Estimated by a model fitted to DFT

[ML-estimated HSE06] sinoite (disilicon dinitride oxide), In_Si–C_N complex (remark: shallow levels aren't counted): trap level Et − Ev (2-/-) = 3.77 eV
[ML-estimated HSE06] A-type lanthana, Sn_La–S_O complex (remark: shallow levels aren't counted): trap level Et − Ev (3-/-) = 4.77 eV
[surrogate HSE06] monoclinic gallium(III) oxide, interstitial vanadium atom adjacent to a Sn-for-Ga substitution (remark: shallow levels aren't counted): trap level Et − Ev (+/2+) = 3.52 eV
[ML-predicted HSE06] 2H-WSe2 (space group P63/mmc), Ga on W's site next to a vacancy of W (remark: shallow levels aren't counted): trap level Et − Ev (3-/2-) = 0.95 eV